crystal & space group & system & functional & remark & result \\
\hline
MgSe & P63mc & - & ML-r2SCAN & - & static relative permittivity 7 \\
BaNiIn$_3$ & I4mm & - & ML-r2SCAN & - & compression modulus 52 GPa \\
tetragonal inverse spinel magnesium orthostannate & - & chlorine interstitial defect (Cl$_\text{i}$) & an ML model of the study of a defect (r2SCAN, against HSE06's band edges) & further charges may be stable & E$_f$(defect) at E$_F$ = (E$_V$ + E$_C$)/2 for the most favorable chemical potentials 4.8 eV \\
PtAuZn & Cccm & neutral zinc vacancy (V$_\text{Zn}$), Zn-rich regime & ML-r2SCAN & - & formation enthalpy 1.7 eV \\
Hf$_4$Ti$_8$Sn$_3$Sb$_8$ & Pmc2$_1$ & - & ML-r2SCAN & - & plasma energy ħω_p 2.0 eV \\
Ba24AlV7O40 & I-4m2 & (001) surface & an ML model of the study of adsorption in HSE06 (starting from r2SCAN's structures) & - & E$_{ad}$ of H using HSE06 -0.5 eV \\
Sc$_3$P(001) & Pnma & - & ML-r2SCAN & - & vacuum work function 3.3 eV \\
Sc$_5$Be$_{22}$Ag$_{10}$Ge$_5$Rh$_{10}$ & P$\bar{4}$m2 & - & ML-r2SCAN, quasi-harmonic to first order & - & α$_V$/3 at room temperature (r2SCAN) 11 ppm/°C \\
amorphous Hf96Al4 oxide & - & - & ML-r2SCAN & a learned potential made the glass & dielectric constant κ (static) 19 \\
ZrCu$_5$/Si(111), with segregated Mo & - & - & ML-r2SCAN & - & interfacial energy γ 0.4 J m⁻² \\
K$_2$LiInAs$_2$ & Cmce & substitutional magnesium on the indium site (Mg$_\text{In}$), optimal growth conditions for forming the defect & ML-r2SCAN+rVV10 with HSE06 band edges & further charges may be stable & energy of defect formation with the Fermi level at the gap centre 0.0 eV \\
Fm-3m BaS(100) on P-3m1 MgCl2(0001) & - & - & ML-r2SCAN+rVV10 & this method failed a lab check & work of interfacial separation 0.2 J m⁻² \\
AlSb$_{0.25}$P$_{0.75}$/GaP$_{0.75}$As$_{0.25}$ heterostructure on GaAs(001) & - & - & ML-HSE06 with spin–orbit coupling & this method failed a lab check & conduction-band offset (GaAs$_{0.25}$P$_{0.75}$ minus AlP$_{0.75}$Sb$_{0.25}$) 0.3 eV \\
BaMgTlAgHCl7 & P-1 & - & ML-r2SCAN+rVV10 & - & electron effective mass m* 1.2 m₀ \\
Zr$_2$Ti$_4$Si$_5$Mo$_{11}$W$_{18}$ & R$\bar{3}$m & - & ML-r2SCAN & - & elastic shear modulus 125 GPa \\
NaPb$_2$IO$_6$ & Fm$\bar{3}$m & - & ML-r2SCAN & - & electron effective mass m* 0.6 m₀ \\
ZnSbO$_2$Cl & P2$_1$/m & - & ML-r2SCAN & - & r2SCAN-BTE orientationally averaged lattice thermal conductivity at room temperature in the isotopically pure limit 2.5 W/m·K \\
GdAgSn & P$\bar{6}$2m & - & ML-r2SCAN & - & heat of formation -0.6 eV/atom \\
Ga$_{0.875}$Al$_{0.125}$N/In$_{0.25}$Al$_{0.125}$Ga$_{0.625}$N heterostructure on GaN(0001) & - & - & ML-HSE06 with spin–orbit coupling & this method failed a lab check & conduction-band offset (In$_{0.25}$Al$_{0.125}$Ga$_{0.625}$N minus Al$_{0.125}$Ga$_{0.875}$N) -0.7 eV \\
LiSi$_3$BSe$_8$ & I$\bar{4}$2d & interstitial selenium (Se$_\text{i}$) diffusion, path: the easiest & ML-r2SCAN+rVV10 on a learned potential's paths & - & E$_m$ 0.5 eV \\
Ca$_2$YRuO$_6$(011) & P2$_1$/c & from the bulk band edges & ML-HSE06 & - & ionization energy 4.6 eV \\
In0.6875Ga0.3125As/InAs0.6875P0.3125 on GaAs(001) & - & - & ML-HSE06 with spin–orbit coupling & this method failed a lab check & conduction-band offset (InAs$_{0.6875}$P$_{0.3125}$ minus In$_{0.6875}$Ga$_{0.3125}$As) 0.1 eV \\
V$_5$Fe$_3$Co$_2$O$_{20}$ & P$\bar{1}$ & - & ML-r2SCAN+U & without LO-TO splitting & top zone-centre optical mode 984 cm-1 \\
MnRh$_4$Zn$_5$ & P$\bar{4}$ & - & ML-r2SCAN & - & elastic shear modulus 69 GPa \\